However they are worded, all statements below give machine-learned estimates of the named method's results, not calculations or measurements. Some random noise has been added.

Checked the ML-predicted r2SCAN+rVV10 relaxed work of separation (impurity left on the energetically preferred surface) for a film of Ir(111) on GaN(10-10) (wurtzite structure) with Cr impurities at 4.1e14 cm⁻² at the interface (remark: this method failed its lab check) and got about 2.76 J/m².
Turning to an overlayer of NiAl(110) on CrB-type TaB(111) with a sheet density of 4.1e14 Cl atoms per cm² at the buried interface (remark: not checked against measurements), the ML-predicted r2SCAN relaxed separation work amounts to 0.7 J/m2.
The short answer is that the ML-predicted r2SCAN+rVV10 relaxed interfacial work of separation for a film of Ni(111) on Hf-ended SrHfO3(101) (orthorhombic perovskite structure) with B at 12.8 atoms per nm² at the interface (remark: this method failed a lab check: a work of adhesion's change between two substrates) is about 1.8 J/m².
System: the Cr(110)/TiSi-ended Mn5Si3-type Ti5Si3(10-11) interface with N impurities at 3.3e14 cm⁻² (remark: this method has passed no lab check, and failed one on pairs that react); functional: ML-predicted r2SCAN+rVV10; work of adhesion (energy per area to part the interface into relaxed surfaces, leaving the impurity where the energy is lower): 3.4 J/m2.
The ML-predicted r2SCAN data give the work of separation (relaxed, with the impurity staying on whichever surface gives the lower energy) for Sb(0001) deposited over F at an areal density of 12.9 nm^-2 on Nb-ended NbB2(0001) (aluminium diboride structure) (remark: not checked against measurements) as 0.1 J/m².
The ML-predicted r2SCAN+rVV10 number for the relaxed separation work of an interface holding 13.0 H atoms per square nanometre between Ba(110) and B-ended VB2(0001) (aluminium diboride structure) (remark: this method has passed no lab check, and failed one on pairs that react) is 1.57 J/m².
In this work, the relaxed work of adhesion for a layer of Ag(111) on a substrate of SrO(001) (rock salt structure) with O at a dose of 1.4e15 cm^-2 sandwiched between them (remark: not checked against measurements) at the ML-predicted r2SCAN level is 1.12 J/m2.
The ML-predicted r2SCAN result for the separation energy per unit area (after relaxation, impurity kept on the side that minimizes the energy) of an overlayer of K(110) on TaN(110) (rock salt structure) with 8.2e14 atoms/cm² of S at the buried interface (remark: not checked against measurements) is 1.5 J/m².
Here the relaxed work of separation (cost per unit area of detaching the film, with the impurity on the more favourable face) for an overlayer of Ni(111) on AlN(10-10) (wurtzite structure) with 9.7e14 H atoms per square centimetre at the buried interface (remark: not checked against measurements) is given by ML-predicted r2SCAN as 1.32 J/m2.
The ML-predicted r2SCAN number for the interfacial work of separation (both surfaces relaxed, impurity retained by the one that binds it more strongly) of In(101) on rock salt-type NaF(001) with H impurities at 2.6e14 cm⁻² where the two meet (remark: not checked against measurements) is 0.1 J/m2.
Within ML-predicted r2SCAN+rVV10, the relaxed work of separation (cost per unit area of detaching the film, with the impurity on the more favourable face) for the Cd(0001)/HfC(001) (rock salt structure) boundary decorated with Al at an areal density of 12.1 nm^-2 (remark: this method has passed no lab check, and failed one on pairs that react) comes to 1.3 J/m2.
If you need the relaxed separation energy per unit area for the Ga(010)-on-molybdenum disilicide-type WSi2(001) interface carrying F at an areal density of 2.2 nm^-2 (remark: not checked against measurements), ML-predicted r2SCAN gives 1.6 J/m².
Modelling a film of Fe(110) on rock salt-type NaCl(110) with 10.6 H atoms per square nanometre at the interface (remark: not checked against measurements) with ML-predicted r2SCAN, one finds that the film-substrate work of separation (including relaxation, with the impurity remaining on the surface where it is more stable) is 0.0 J/m².
